ML-r2SCAN+rVV10 predicts that amorphous Hf51Co39Ta10 oxynitride with 13% N (remark: a learned potential made the glass) has a material density of 8.40 g/cm³.

ML-r2SCAN with hybrid band edges predicts that a-Si0.6Ga0.4O1.8 on MoTe2 monolayer (remark: a learned potential made the glass; this method failed a lab check) has a conduction-band offset (Si0.6Ga0.4O1.8 minus MoTe2) of 0.92 eV.